Estimates for ideal, clean interfaces

ML-r2SCAN+rVV10 gives Fm-3m TaC(100) on P-43m Cu3TaSe4(110) (remark: this method failed a lab check: work of separation) an ideal work of separation of 0.98 J/m². ML-r2SCAN+rVV10 gives δ-Ni2Si(100) on top of monoclinic HfSe3(001) (remark: this method failed a lab check: work of separation) an ideal work of separation of 1.49 J/m². ML-r2SCAN+rVV10 gives MAX-phase Ti2AlN(0001) on top of C15 MgCu2(100) an ideal work of separation of 3.7 J/m². ML-r2SCAN+rVV10 gives cubic RuAl(110) on top of SiO2(101) (P41212) (remark: this method failed a lab check: work of separation) an ideal work of separation of 2.36 J/m². ML-r2SCAN+rVV10 gives tetragonal YSi2(103) on top of rhombohedral LaCuO2(01-12) (remark: this method failed a lab check: work of separation) an ideal work of separation of 1.09 J/m². ML-r2SCAN+rVV10 predicts that Li(110) on ZnF2(110) (rutile structure) (remark: this method failed a lab check: a work of adhesion's change between two substrates) has an ideal work of separation of 2.31 J/m². ML-r2SCAN+rVV10 predicts that cubic SiC2N4(100) on top of tetragonal Ag2BaGeS4(001) has an ideal work of separation of 0.71 J/m². ML-r2SCAN+rVV10 gives P63mc Ru7B3(10-10) on P4/mmm NbIr(110) an ideal work of separation of 5.26 J/m². ML-r2SCAN+rVV10 predicts that tetragonal Hf3Si2(100) on top of cubic Fe(100) has an ideal work of separation of 3.84 J/m². ML-r2SCAN+rVV10 predicts that I4/mmm HfH2(101) on Pnma HfSi(001) has an ideal work of separation of 2.29 J/m². ML-r2SCAN+rVV10 predicts that P63/mmc Nb2AlC(0001) on P21/c Sr2B2O5(001) (remark: this method failed a lab check: work of separation) has an ideal work of separation of 1.34 J/m². ML-r2SCAN+rVV10 gives cubic SrTe(100) on top of tetragonal SnO2(101) an ideal work of separation of 1.31 J/m². ML-r2SCAN+rVV10 predicts that cubic Ir(100) on top of cubic Ag2O(110) (remark: this method failed a lab check: work of separation) has an ideal work of separation of 2.98 J/m². ML-r2SCAN+rVV10 predicts that CuAu(101) deposited on FeB-structured TiB(210) (remark: this method has passed no lab check, and failed one on pairs that react) has an ideal work of separation of 3.32 J/m². ML-r2SCAN+rVV10 gives hexagonal Hf5Ge3(0001) on top of TiSi2-type RuAl2(001) (remark: this method failed a lab check: work of separation) an ideal work of separation of 2.85 J/m². ML-r2SCAN+rVV10 gives RuAl(110) deposited on C-terminated antiperovskite-structured Ti3AlC(111) (remark: this method has passed no lab check, and failed one on pairs that react) an ideal work of separation of 4.58 J/m². ML-r2SCAN+rVV10 gives Ni(111) deposited on berlinite-structured GaPO4(01−12) (remark: this method failed a lab check: a work of adhesion's change between two substrates) an ideal work of separation of 1.16 J/m². ML-r2SCAN+rVV10 gives fcc Au(111) on top of cubic ThN(110) an ideal work of separation of 2.6 J/m². ML-r2SCAN+rVV10 gives I4/mcm Hf2Si(101) on Im-3m Ta(110) an ideal work of separation of 3.93 J/m². ML-r2SCAN+rVV10 predicts that orthorhombic Ru4Si3(001) on top of fluorite-type PtIn2(111) has an ideal work of separation of 2.55 J/m². ML-r2SCAN+rVV10 predicts that P4/mmm PdHg(101) on Fm-3m KI(110) (remark: this method failed a lab check: work of separation) has an ideal work of separation of 0.54 J/m². ML-r2SCAN+rVV10 gives Re(0001) deposited on C49-structured HfSi2(111) (remark: this method has passed no lab check, and failed one on pairs that react) an ideal work of separation of 4.23 J/m². ML-r2SCAN+rVV10 predicts that orthorhombic CaZrO3(001) on top of cubic InP(110) has an ideal work of separation of 1.32 J/m². ML-r2SCAN+rVV10 predicts that cubic VN(100) on top of hexagonal NbN(10-10) has an ideal work of separation of 3.24 J/m².